Mo$_{3}$NbTa in C2/m, No. 12
functional: ML-r²SCAN
R(633 nm): 60.4 %

SbAg$_{2}$ in Pnnm, No. 58
functional: ML-r²SCAN
R(633 nm): 55.6 %

InVNb$_{14}$ in P4/mmm, No. 123
functional: ML-r²SCAN
R(633 nm): 65.0 %

Au$_{6}$Ni$_{9}$CuCo$_{2}$In$_{6}$ in Cmm2, No. 35
functional: ML-r²SCAN
R(633 nm): 59.6 %

Au$_{14}$Cu$_{5}$Ga$_{3}$Al$_{4}$La$_{12}$ in R$\bar{3}$m, No. 166
functional: ML-r²SCAN
R(633 nm): 59.1 %

HfTaCGa in P6$_{3}$mc, No. 186
functional: ML-r²SCAN
R(633 nm): 51.3 %

La$_{2}$Ag$_{2}$GePbAu$_{4}$ in P2$_{1}$/m, No. 11
functional: ML-r²SCAN
R(633 nm): 58.0 %

Y6MoAs2S3 in C2/m
functional: ML-r²SCAN
R(633 nm): 35.3 %

Ca2PtP3 in Fmmm
functional: ML-r²SCAN
R(633 nm): 35.9 %

AlCuBaGe$_{2}$ in I$\bar{4}$m2, No. 119
functional: ML-r²SCAN
R(633 nm): 49.7 %

CuSc$_{4}$C$_{2}$ in Cmcm, No. 63
functional: ML-r²SCAN
R(633 nm): 43.2 %

MnPa$_{6}$Th$_{6}$ in Ama2, No. 40
functional: ML-r²SCAN
R(633 nm): 72.5 %

ZrFe$_{3}$Lu$_{2}$ in P6$_{3}$/mmc, No. 194
functional: ML-r²SCAN
R(633 nm): 55.7 %

monoclinic CuInVTe₃ in P2₁/m
functional: ML-r2SCAN+rVV10
R(633 nm): 42.6 %

La3Al6Cu3Ag3Sb in C2
functional: ML-r2SCAN+rVV10
R(633 nm): 54.7 %

RhBi$_{2}$MnZr$_{3}$ in P$\bar{4}$m2, No. 115
functional: ML-r²SCAN
R(633 nm): 50.0 %

Zn$_{3}$Ni$_{4}$Mn in R$\bar{3}$m, No. 166
functional: ML-r²SCAN
R(633 nm): 58.1 %

Sn$_{4}$Cu in P4/nbm, No. 125
functional: ML-r²SCAN
R(633 nm): 82.3 %

LiTi$_{11}$Sr in C2/m, No. 12
functional: ML-r²SCAN
R(633 nm): 57.1 %

Ca6Mg7InNi4Pd8 in C2/m
functional: ML-r²SCAN
R(633 nm): 63.8 %

TiNb in P4/nmm
functional: ML-r²SCAN
R(633 nm): 58.8 %

Y3In2Sn4 in C2/m
functional: ML-r²SCAN
R(633 nm): 59.0 %

LaPdRh4Ge2 in R-3m
functional: ML-r²SCAN
R(633 nm): 58.4 %

NbZrSi$_{6}$ in P4/mmm, No. 123
functional: ML-r²SCAN
R(633 nm): 51.2 %